{"compound": "orthorhombic Bi₂₄V₂O₄₁", "space_group": "P222, #16", "system": "point defect Ti_V", "method": "an ML model of the study of a defect (r²SCAN, against HSE06's band edges)", "remark": "further charges may be stable", "defect formation energy E_f (E_F at midgap, most favorable chemical potentials) [eV]": 0.38}